AgLaSe$_2$O$_8$ (space group No. 2) / ML-DFT-r2SCAN / CBM effective mass: 0.5 mₑ
BaPr2Al2O7 (space group I4/mmm) / ML-r²SCAN+rVV10 / CBM effective mass: 0.6 mₑ
SnP$_2$N$_4$ (space group No. 35) / ML-DFT-r2SCAN / CBM effective mass: 1.0 mₑ
GaCs$_2$F$_5$ (space group No. 123) / ML-DFT-r2SCAN / CBM effective mass: 0.6 mₑ
Ca12Al14O33 (space group I-4) / ML-DFT-r2SCAN / CBM effective mass: 0.5 mₑ
SnCuMnLiTe$_2$S$_2$ (space group No. 149), carriers: electrons / ML-HSE06 with spin-orbit coupling where it matters, over all directions / CBM effective mass: 0.4 mₑ
Ga$_2$Te$_5$ (digallium pentatelluride) (space group No. 87) / ML-r²SCAN+rVV10 / CBM effective mass: 0.3 mₑ
Cr$_2$CdSe$_3$S (space group No. 44) / ML-DFT-r2SCAN / CBM effective mass: 0.6 mₑ
BaAs (space group No. 187) / ML-r²SCAN+rVV10 / CBM effective mass: 0.27 mₑ
Sc$_7$HfCs$_3$Te$_6$S$_8$ (space group No. 4) / ML-r²SCAN+rVV10 / CBM effective mass: 0.9 mₑ
Cs2RhBr5 (space group I4mm) / ML-r²SCAN+rVV10 / CBM effective mass: 1.3 mₑ
CaTiF6 (space group Fm-3m) / ML-DFT-r2SCAN / CBM effective mass: 15 mₑ
VLiCs$_2$Se$_4$ (space group No. 70) / ML-r²SCAN+rVV10 / CBM effective mass: 2.6 mₑ
NH$_4$H$_2$PO$_2$ (space group No. 67) / ML-r²SCAN+rVV10 / CBM effective mass: 0.8 mₑ
Hg$_3$Ca$_5$Ba$_3$B$_4$S$_{17}$ (space group No. 2) / ML-DFT-r2SCAN / CBM effective mass: 1.0 mₑ
Be$_6$SiP$_2$S (space group No. 115) / ML-r²SCAN+rVV10 / CBM effective mass: 0.3 mₑ